At the ML-DFT-r2SCAN level, monoclinic Ir1 Zn15 in P2/m shows an imaginary part of the interband dielectric function at 5 eV of 4.71.
At the ML-DFT-r2SCAN level, orthorhombic Al1 Ga1 S2 Sr3 in Imm2 shows an imaginary part of the interband dielectric function at 5 eV of 4.44.
According to ML-DFT-r2SCAN, Mg7In2Sn2 in C2/m has an imaginary part of the interband dielectric function at 5 eV of 1.57.
At the ML-DFT-r2SCAN level, Sr4Mg2CuPd2Au in P1 shows an imaginary part of the interband dielectric function at 5 eV of 2.81.
At the ML-DFT-r2SCAN level, monoclinic C4 Mg2 Mn1 Ta1 in P2/m shows an imaginary part of the interband dielectric function at 5 eV of 8.25.
According to ML-DFT-r2SCAN, tetragonal ordered MgGa₀.₅Al₀.₅ in P4/mmm has an imaginary part of the interband dielectric function at 5 eV of 1.59.
According to ML-DFT-r2SCAN, monoclinic Al7 Ir4 La3 in C2/m has an imaginary part of the interband dielectric function at 5 eV of 7.99.
At the ML-DFT-r2SCAN level, tetragonal Co1 Ga1 Ru3 Sn2 in P4/mmm shows an imaginary part of the interband dielectric function at 5 eV of 8.7.